Estimated by a model fitted to DFT

[ML-HSE06] ferroelectric orthorhombic HfO2, Al substitutional on Hf complexed with Cu in an interstitial position (remark: shallow levels aren't counted): charge-state transition level (+/0) referenced to the VBM = 2.74 eV
[surrogate HSE06] beta-Ga2O3 (C2/m, No. 12), La substitutional on Ga complexed with H in an interstitial position (remark: shallow levels aren't counted): charge-state transition level (2+/+) referenced to the VBM = 0.3 eV
[ML-estimated HSE06] InGaZnO4 (P2/m), Ag on Zn's site next to a vacancy of Zn, an ordered alloy (remark: shallow levels aren't counted): charge-state transition level (2−/3−) referenced to the VBM = 1.84 eV
[surrogate HSE06] zinc-blende Si0.5Ge0.5, Sc substitutional on Si complexed with Ni in an interstitial position, compositionally ordered alloy (remark: shallow levels aren't counted): acceptor ionization energy (0/−) = 0.42 eV